Approximate values from a learned model for possibly hypothetical materials (not first-principles results)

ML-r2SCAN+rVV10 run on non-crystalline B–Ti–O–N (20.7 at.% B, 19.1 at.% Ti, 42.1 at.% O and 18.1 at.% N) (remark: a learned potential made the glass) finished: Young modulus = 108 GPa